yeah CsSmTe₂ has an ML-estimated bandgap of 2.28 eV

Yes — the room-temperature ML-estimated lattice constant a of Al₁₂Ti [I4/mmm] is 8.5 Å.

Exercise 4. Use the fact that the ML-estimated bandgap of Te₂.₅Bi₂Se₀.₅ is 0.22 eV.

For NaAg₄CNO₂, the room-temperature ML-estimated average atomic volume is 15.47 Å^3.

Moreover, Cl₄Cs₃HfN has an ML-estimated direct gap of 4.1 electronvolts.

# ML-estimated a-axis length of P4/mmm BaYNi₂O₅: 3.768 Å

Yes — the room-temperature ML-estimated highest phonon frequency of DyFe4Ag3O12 is 17.9 THz.

The ML-estimated longitudinal velocity of YbWCr lies near 3.76 km s⁻¹.

In what follows, the ML-estimated heat conductivity of Ba₈CuZr₆Te₂₀Se is taken as 0.147 W/(m K).

Caption: Sr₀.₀₄Ba₀.₉₆Nd₂ZnS₅ unit cell. ML-estimated fundamental band gap: 2.21 eV.

OK so La3PSe5Br2 has an ML-estimated band gap energy of 2.59 eV.

Meanwhile, the ML-estimated lattice constant a of Fm-3m Eu0.9Ba0.1O is 5.85 Angstrom.